Estimates from a network trained on simulations for known or invented materials (not simulated directly).

Calculations on a cubic CeO$_{2}$(111)/HfO$_{2}$(100) [Pca2$_{1}$] junction with ML-r²SCAN+rVV10 (remark: this method failed a lab check) yield a work of separation of 2.49 J/m². With ML-r²SCAN+rVV10, we obtain for a trigonal PbSb$_{2}$O$_{6}$(11$\bar{2}$0)/orthorhombic Sr$_{3}$Sn$_{2}$O$_{7}$(100) junction, lattice match 2 (remark: this method failed a lab check) a work of separation of 1.34 J/m². With ML-r²SCAN+rVV10, we obtain for a cubic BaO(100)/tetragonal BaWO$_{4}$(001) junction, lattice match 2 (remark: this method failed a lab check) a work of separation of 0.65 J/m². With ML-r²SCAN+rVV10, we obtain for P-3m1 ZrTe2(0001) on P42/mnm TiO2(100) (remark: this method failed a lab check) a work of separation of 0.24 J/m². Calculations on an orthorhombic ScAlN$_{2}$(110) [wurtzite (10-10)]/cubic ScRh$_{3}$(110) junction with ML-r²SCAN+rVV10 (remark: this method failed a lab check) yield a work of separation of 3.09 J/m². Calculations on Pm-3m RuAl(100) on Fm-3m ThP(100) with ML-r²SCAN+rVV10 (remark: this method failed a lab check) yield a work of separation of 4.47 J/m². Calculations on a SiO$_{2}$(001) [P4$_{1}$2$_{1}$2]/orthorhombic CsS(011) junction with ML-r²SCAN+rVV10 (remark: this method failed a lab check) yield a work of separation of 1.00 J/m². With ML-r²SCAN+rVV10, we obtain for an orthorhombic ZrTe$_{5}$(010)/tetragonal BaHI(001) junction (remark: this method failed a lab check) a work of separation of 0.19 J/m². With ML-r²SCAN+rVV10, we obtain for a trigonal MgBr$_{2}$(0001)/tetragonal Ba$_{2}$HfS$_{4}$(001) junction (remark: this method failed a lab check) a work of separation of 0.25 J/m². Calculations on a cubic BeTe(110)/cubic CuI(110) junction with ML-r²SCAN+rVV10 (remark: this method failed a lab check) yield a work of separation of 0.67 J/m². With ML-r²SCAN+rVV10, we obtain for a cubic CdS(110)/hexagonal MoTe$_{2}$(0001) junction (remark: this method failed a lab check) a work of separation of 0.28 J/m². With ML-r²SCAN+rVV10, we obtain for P-3m1 AgScSe2(10-10) on R-3m RbLuS2(0001) (remark: this method failed a lab check) a work of separation of 0.32 J/m². With ML-r²SCAN+rVV10, we obtain for a cubic NaCl(110)/tetragonal Sr$_{2}$Nb$_{5}$O$_{9}$(001) junction (remark: this method failed a lab check) a work of separation of 0.78 J/m². With ML-r²SCAN+rVV10, we obtain for a tetragonal CuAl$_{2}$(211)/cubic Pd(100) junction (remark: this method failed a lab check) a work of separation of 4.87 J/m². Calculations on a cubic CoS$_{2}$(100)/trigonal SrZn$_{2}$As$_{2}$(0001) junction with ML-r²SCAN+rVV10 (remark: this method failed a lab check) yield a work of separation of 0.69 J/m². With ML-r²SCAN+rVV10, we obtain for Cm ScAl3N4(010) [wurtzite (11-20)] on I41/amd ZrSiO4(110) (remark: this method failed a lab check) a work of separation of 1.32 J/m². With ML-r²SCAN+rVV10, we obtain for Fm-3m NaI(100) on P63/mmc PdTe(10-10) (remark: this method failed a lab check) a work of separation of 0.28 J/m². Calculations on Pnma GdGaO3(100) on F-43m GaAs(110) with ML-r²SCAN+rVV10 (remark: this method failed a lab check) yield a work of separation of 1.19 J/m². Calculations on a 4H SiC(11$\bar{2}$0)/triclinic HfZrO$_{4}$(101) [baddeleyite (-101)] junction with ML-r²SCAN+rVV10 (remark: this method failed a lab check) yield a work of separation of 2.42 J/m². With ML-r²SCAN+rVV10, we obtain for a trigonal Sb$_{2}$Te(0001)/tetragonal FePt(001) junction, lattice match 3 (remark: this method failed a lab check) a work of separation of 2.06 J/m². With ML-r²SCAN+rVV10, we obtain for an orthorhombic Y$_{4}$C$_{5}$(110)/orthorhombic BaPd(010) junction (remark: this method failed a lab check) a work of separation of 1.08 J/m². With ML-r²SCAN+rVV10, we obtain for a tetragonal SnF$_{4}$(001)/orthorhombic PbBr$_{2}$(100) junction (remark: this method failed a lab check) a work of separation of 0.21 J/m². Calculations on a tetragonal MoO$_{2}$(100)/cubic PbSe(100) junction with ML-r²SCAN+rVV10 (remark: this method failed a lab check) yield a work of separation of 0.36 J/m². With ML-r²SCAN+rVV10, we obtain for a cubic AgI(110)/rhombohedral RbTmS$_{2}$(0001) junction, lattice match 3 (remark: this method failed a lab check) a work of separation of 0.24 J/m². With ML-r²SCAN+rVV10, we obtain for a cubic NaH(100)/tetragonal Si$_{3}$Ge(110) [diamond structure (100)] junction (remark: this method failed a lab check) a work of separation of 0.91 J/m². Calculations on a tetragonal HfSiO$_{4}$(110)/cubic CuCl(100) junction with ML-r²SCAN+rVV10 (remark: this method failed a lab check) yield a work of separation of 0.46 J/m². With ML-r²SCAN+rVV10, we obtain for a cubic CsPbBr$_{3}$(110)/cubic Fe$_{4}$N(100) junction (remark: this method failed a lab check) a work of separation of 1.33 J/m². With ML-r²SCAN+rVV10, we obtain for a tetragonal RuO$_{2}$(110)/hexagonal MoP(10$\bar{1}$0) junction, lattice match 2 (remark: this method failed a lab check) a work of separation of 1.92 J/m². With ML-r²SCAN+rVV10, we obtain for a trigonal PtSe$_{2}$(0001)/monoclinic TaAs$_{2}$(10$\bar{1}$) junction (remark: this method failed a lab check) a work of separation of 0.39 J/m². With ML-r²SCAN+rVV10, we obtain for a cubic HfIr$_{3}$(100)/orthorhombic PdF$_{4}$(100) junction (remark: this method failed a lab check) a work of separation of 4.80 J/m². With ML-r²SCAN+rVV10, we obtain for Fm-3m ZrN(100) on P42/mnm RuO2(101) (remark: this method failed a lab check) a work of separation of 3.35 J/m². With ML-r²SCAN+rVV10, we obtain for a monoclinic XeF$_{4}$(10$\bar{2}$)/orthorhombic InOF(111) junction (remark: this method failed a lab check) a work of separation of 0.66 J/m².